ML-r²SCAN gives Va<sub>Cu</sub> (q = 0) in Ge<sub>4</sub>Cu<sub>2</sub>O [Fd-3m, no. 227] (copper chemical potential at its upper limit) a Δμ<sub>tot</sub> of 0.0 Bohr magnetons.

ML-HSE06 predicts that barium monoaluminate [P6<sub>3</sub>22, no. 182] has a refractive index anisotropy (Δn) of 0.01.

ML-r2SCAN+rVV10 predicts that AgInTeS [Cc] (at 300 K) has a heat-carrier mean free path (median) of 24 nm.

ML-r2SCAN+rVV10 shifted to the HSE06 gap gives Ca(N3)2·2H2O [P21/c] a threshold energy for direct absorption of 1 per micrometer of 5.8 eV.